Estimates, from a fitted model

For each compound: ML-estimated work function [eV]; ML-estimated formation enthalpy [eV/atom]; ML-estimated volume per atom [Å³/atom]
TlBi0.56Sb0.44Te2, 4.75, -0.25, 33
Re3As4, 5.00, -0.15, 16.4
GeAs2Se6, 5.20, -0.18, 27
Tm2SnO5, 4.57, -3.2, 13.6
N0.56Li0.44, 3.89, -0.27, 10.4
Lu0.95Sr0.05, 3.17, -0.07, 30
NbGe, 4.38, -0.48, 16.6
MnCoO2, 4.74, -1.7, 10.6
MgNi2P4, 4.70, -0.48, 15.2
Ni3Se3O10, 5.89, -1.0, 11.3
Pb5Se2O14, 5.83, -1.0, 14.7
NaCdP, 3.81, -0.45, 22
FeMn3, 4.61, -0.05, 12.2
La0.45Sr0.55B6, 2.62, -0.46, 10.1
TlBi0.5Sb0.5Te2, 4.75, -0.24, 33
PrV3O3, 3.26, -2.3, 12.3